Machine-learning estimates, not calculations

Crystal; Symmetry; Case; Functional; Remark; Result
monoclinic ZrO2; -; nearest-neighbor pair of a K_i interstitial and a Nb_Zr substitution; estimated HSE06; shallow levels aren't counted; transition level above valence band (+1/0) 4.14 eV
YF3; Pnma; Ta(i)(+1), orthorhombic; ML-estimated r2SCAN; -; migration energy 1.44 eV
bixbyite Sc2O3; -; Nb(Sc) diffusing via V(Sc) carrying total charge -1; ML-estimated r2SCAN; -; migration barrier 3.34 eV
monoclinic HfO2; -; Cd on Hf's site next to W on Hf's site; ML-HSE06; shallow levels aren't counted; thermodynamic -2/-3 level above the valence band 5.36 eV
4H-SiC; -; Cl_C-O_C complex; ML-HSE06; -; binding energy (positive if they attract) (Cl_C(-1) + O_C(0) → Cl_C–O_C(-1)) 1.23 eV
α-quartz SiO2; -; N on O's site next to interstitial Cu; ML-HSE06; -; reaction energy gain for N_O(-1) + Cu_i(+1) → N_O–Cu_i(0) 2.01 eV
zinc-blende ZnS; F-43m; nearest-neighbor pair of a H interstitial and P at a Zn site; surrogate HSE06; shallow levels aren't counted; location of ε(+2/0) above the valence band edge 1.47 eV
zircon-type ZrSiO4; -; P substituting for Zr paired with Ta in place of one Si atom; ML-predicted HSE06; -; pair binding energy at total charge 0 1.51 eV
TiO2; -; Ru_i [0], anatase; estimated r2SCAN; -; migration energy 1.3 eV
bulk hexagonal BN; -; P occupying one N site immediately neighbouring the In-on-B substitution; ML-predicted HSE06; shallow levels aren't counted; thermodynamic charge transition level (+3/+2) from the valence band 0.37 eV
Ge; Fd-3m; interstitial Ta atoms in the 0 charge state, diamond-cubic; ML-predicted r2SCAN; -; migration energy 1.81 eV
rhombohedral perovskite LaAlO3; -; interstitial Fe immediately neighbouring Y on the La sublattice; ML-estimated HSE06; -; binding energy for all-neutral constituents 0.2 eV
monoclinic Ga2O3; -; Nb on Ga's site next to Nb on Ga's site; surrogate HSE06; -; pair binding energy for a Fermi level at the conduction band's bottom 0.34 eV
Hf0.5Zr0.5O2 in hafnia's polar orthorhombic form, with Hf and Zr in alternate (001) planes; -; Co interstitial beside Ti at a Hf site; ML-predicted HSE06; shallow levels aren't counted; 0/-1 level, VBM-referenced 4.32 eV
InGaZnO4; P2/m; nearest-neighbor pair of Fe at a Ga site and an Al atom occupying a Ga site, an ordered alloy; surrogate HSE06; -; equilibrium binding energy at mid-gap 0.03 eV
zinc-blende GaAs; -; F_i defect paired with a single Ga atom replacing As at nearest-neighbour distance; ML-estimated HSE06; -; binding energy (positive if they attract) (Ga_As(0) + F_i(-1) → Ga_As–F_i(-1)) 0.79 eV
wurtzite BeO; -; S on interstitial sites with charge -2; surrogate r2SCAN; -; migration barrier 2.4 eV
rock-salt MgO; -; nearest-neighbor pair of an extra, interstitial Co atom and a Ga atom occupying a Mg site; surrogate HSE06; -; E_B (neutral) 1.2 eV
wurtzite ZnO; -; interstitial Na atom as a nearest neighbour of the Br_O substitutional defect; estimated HSE06; -; neutral complex dissociation energy -0.35 eV
GeO2; -; Mo atom at an interstitial site with charge +4, rutile; surrogate HSE06; -; energy barrier for diffusion (excluding formation) 1.91 eV
diamond; -; As_C substitutional defect paired with the K interstitial at nearest-neighbour distance; ML-estimated HSE06; shallow levels aren't counted; 0/-1 thermodynamic level (from VBM) 5.08 eV
hafnon, HfSiO4; -; nearest-neighbor pair of Sn in place of one Hf atom and a Nb atom occupying a Hf site; estimated HSE06; shallow levels aren't counted; thermodynamic -2/-3 level above the valence band 5.76 eV
wurtzite GaN; -; vanadium at an interstitial site paired with a hafnium atom occupying a gallium lattice site; estimated HSE06; -; E_bind for Hf_Ga⁺ + vanadium_i⁰ ⇌ (Hf_Ga-vanadium_i)⁺ (positive means attraction) 0.46 eV
hexagonal La2O3; -; complex of a carbon atom at an interstitial site and interstitial iron; ML-estimated HSE06; -; binding energy of the pair in charge state -2 0.72 eV